Wherever a method is named below, the value is a machine-learned estimate of what it would give, not a calculation or measurement. Some random noise has been added.

For the complex binding energy (energy cost of separating the pair) for neutral defects of the Sn_Al–Mo_i center in alpha-Al2O3 (R-3c), ML-HSE06 yields 0.7 eV.
Question: For the La_{B}-Te_{As} associate in zinc-blende boron arsenide, what is the binding energy (positive if they attract) (between neutral defects) in ML-HSE06? Answer: 1.43 eV.
The ML-HSE06 number for the binding energy (positive if they attract) (between neutral defects) of the complex formed by a vacancy on the Cd sublattice and an As substitutional on Te in zinc-blende CdTe (F-43m) is -0.39 eV.
Based on ML-HSE06, the binding energy E_b (energy cost of separating the pair) for neutral pair from neutral constituents for a vacancy of O next to Mo on Zr's site in monoclinic ZrO2 (P21/c) is estimated at about 2.7 eV.
System: an added ruthenium atom on top of the layer with a single hafnium adatom as its nearest neighbour in monolayer molybdenum ditelluride; functional: ML-HSE06; complex binding energy (sum of the two neutral formation energies minus that of the neutral pair): 2.2 eV.
The table lists the ML-HSE06 E_bind for neutral pair from neutral constituents (isolated defects minus complex) for the Au-Ti pair (Au_i–Ti_Ge) in rutile GeO2 as 0.3 eV.
For the defect-pair binding energy (all species neutral, positive for attraction) of an extra cobalt atom on the monolayer with an adsorbed hafnium atom as its nearest neighbour in monolayer molybdenum disulfide, ML-HSE06 yields 3.29 eV.
If ML-HSE06 is used for a F–O defect pair (F_i–O_i) in baddeleyite (ZrO2), the resulting complex binding energy (positive = bound) for neutral defects is 0.44 eV.
The table lists the ML-HSE06 association energy for neutral pair from neutral constituents (> 0 is attractive) for a Cl interstitial defect neighboring a Zn interstitial defect in B1 MgO as 7.1 eV.
Checked the ML-HSE06 binding energy (positive if they attract) (between neutral defects) for Cl on As's site next to interstitial vanadium in CuAu-I ordered InGaAs2 (P-4m2, an ordered alloy) and got 0.8 eV.
The ML-HSE06 result for the binding energy of the lanthanum-on-W substitution directly beside an added molybdenum atom on top of the layer in monolayer tungsten disulfide (remark: all defects neutral) is about 3.0 eV.
This section concerns the Cu_i–Li_W pair in 2H-tungsten diselenide, whose pairing energy (neutral pair from neutral constituents, positive means attraction) in ML-HSE06 is 1.70 eV.
The value we adopt for the ML-HSE06 binding energy Eb (isolated defects minus complex) for neutral pair from neutral constituents of the Cr-Ge pair (Crᵢ–Ge(Al)) in alpha-aluminum oxide is about 1.0 eV.
Here the E_b (energy released on pairing) for neutral pair from neutral constituents for Re_{Zn}–Cd_{Zn} in zinc telluride (F-43m) is given by ML-HSE06 as about 0.29 eV.
For the binding energy for the first-neighbour pair formed by the tungsten adatom and the copper adatom in monolayer tungsten disulfide (remark: all defects neutral), the ML-HSE06 value is 0.68 eV.
If ML-HSE06 is used for a pair made of an Ag-on-W substitution and a C-on-S substitution in 2H-WS2, the resulting binding energy (positive if they attract) (between neutral defects) is 0.9 eV.
